At the ML-r2SCAN level, Pt3Sn on Ga2AsSb(001) shows an interface energy of -0.02 J/m².
At the ML-r2SCAN level, CaLi2Si(110) surface (Fm-3m) shows a surface energy of 0.77 J/m².
At the ML-HSE06 level, F6PtTl2 (Pnnm) shows an estimated band gap of 3.77 eV.
At the ML-r2SCAN+rVV10 level, the fluorite-structured PbF2(111)/Ni(111) interface (remark: this method failed a lab check) shows a work of separation of 0.82 J/m².
At the ML-RPBE level, CuFe2Rh3(0001) surface (P-3m1) shows an adsorption energy of H by RPBE of -0.28 eV.
At the ML-HSE06+SOC level, the Zn0.75Cd0.25Se0.4375Te0.5625/Hg0.125Mg0.875S0.6875Te0.3125 heterojunction on In0.25Al0.75As(001) (remark: this method failed a lab check) shows a hole barrier from the first layer into the second of 0.74 eV.
At the ML-r2SCAN level, AgAlIn2Li2Te6(110) surface (I-42d) shows a surface energy of 0.33 J/m².
According to ML-r2SCAN, AlV5W2 (I4/mmm) has a formation energy of -0.12 eV per atom.